formula & space group & method & adsorption energy of CO by RPBE [eV] \\
\hline
Ho$_2$NiSi$_3$(111) surface & Fmmm & ML-RPBE & -1.02 \\